# Approximate values from a learned model for real and hypothetical materials

compound & method & remark & conduction-band offset (second layer minus the first layer) [eV] \\
\hline
junction between Ga0.875In0.125As and InP grown on InP(110) & ML-HSE06 + spin-orbit coupling & this method failed a lab check & 0.33 \\
junction between In0.0625Al0.25Ga0.6875N and Ga0.8125In0.1875N grown on Al0.4375Ga0.5625N(0001) & ML-HSE06 + spin-orbit coupling & this method failed a lab check & -0.64 \\
junction between Al0.5625Ga0.4375As0.75P0.25 and GaAs grown on GaP(001) & ML-HSE06 + spin-orbit coupling & this method failed a lab check & 0.23 \\
junction between InAs and In0.0625Ga0.9375As0.25Sb0.75 grown on In0.125Al0.875Sb(001) & ML-HSE06 + spin-orbit coupling & this method failed a lab check & 0.49 \\
junction between Ge0.125Si0.875 and Ge0.375Si0.625 grown on Si0.96875Sn0.03125(001) & ML-HSE06 + spin-orbit coupling & this method failed a lab check & 0.13 \\
junction between MgSe0.5S0.5 and Ga0.6875Al0.3125As grown on GaAs(001) & ML-HSE06 + spin-orbit coupling & this method failed a lab check & -0.13 \\
Al0.0625Ga0.9375As0.1875Sb0.8125/Hg0.5Cd0.5S on InP(110) & ML-HSE06 + spin-orbit coupling & this method failed a lab check & -1.03 \\
junction between Al0.3125In0.6875As and In0.625Al0.375As0.75Sb0.25 grown on GaP(001) & ML-HSE06 + spin-orbit coupling & this method failed a lab check & -0.04 \\
junction between Ga0.9375Al0.0625Sb and Cd0.0625Zn0.9375Te grown on Zn0.625Cd0.375Se(001) & ML-HSE06 + spin-orbit coupling & this method failed a lab check & 0.39 \\
junction between ZnTe0.75Se0.25 and Hg0.6875Zn0.3125S0.375Te0.625 grown on InP(110) & ML-HSE06 + spin-orbit coupling & this method failed a lab check & -1.27 \\
junction between GaAs and In0.4375Ga0.5625As0.8125P0.1875 grown on GaAs(110) & ML-HSE06 + spin-orbit coupling & this method failed a lab check & -0.17 \\
junction between Ge0.5625Si0.4375 and Ge0.96875Si0.03125 grown on Si0.03Ge0.97(110) & ML-HSE06 + spin-orbit coupling & this method failed a lab check & 0.09 \\
junction between CdTe0.8125Se0.1875 and InSb grown on CdTe(001) & ML-HSE06 + spin-orbit coupling & this method failed a lab check & -0.26 \\
junction between AlSb0.875P0.125 and In0.3125Al0.6875As0.5625Sb0.4375 grown on AlAs0.875Sb0.125(001) & ML-HSE06 + spin-orbit coupling & this method failed a lab check & 0.16 \\
junction between Ga0.9375In0.0625Sb and GaP grown on GaSb(110) & ML-HSE06 + spin-orbit coupling & this method failed a lab check & -0.71 \\
junction between Ti and Al0.4375Ga0.5625As0.75P0.25 grown on Al0.75Ga0.25As(110) & ML-HSE06 + spin-orbit coupling & this method failed a lab check & 0.16 \\
Ge0.96875Sn0.03125/GaP0.625Sb0.375 on GaAs(001) & ML-HSE06 + spin-orbit coupling & this method failed a lab check & 0.35 \\
In0.3125Ga0.6875As0.375Sb0.625/GaAs0.1875Sb0.8125 on InAs(001) & ML-HSE06 + spin-orbit coupling & this method failed a lab check & 0.21 \\
junction between In0.3125Al0.25Ga0.4375P and Al0.875In0.125P grown on Ge(001) & ML-HSE06 + spin-orbit coupling & this method failed a lab check & -0.36 \\
In0.1875Al0.8125As0.125Sb0.875/Al0.0625Ga0.9375As0.0625Sb0.9375 on InP(001) & ML-HSE06 + spin-orbit coupling & this method failed a lab check & 0.01 \\
junction between InSb0.4375P0.5625 and In0.25Al0.25Ga0.5Sb grown on GaSb(110) & ML-HSE06 + spin-orbit coupling & this method failed a lab check & 0.65 \\
junction between Ge and Cd0.5Zn0.5S grown on GaAs(001) & ML-HSE06 + spin-orbit coupling & this method failed a lab check & -0.21 \\
junction between Ga0.25In0.75As and Al0.375In0.625As grown on InP(001) & ML-HSE06 + spin-orbit coupling & this method failed a lab check & 0.47 \\
junction between GaP0.875As0.125 and ZnSe0.625S0.375 grown on GaP(001) & ML-HSE06 + spin-orbit coupling & this method failed a lab check & -0.10 \\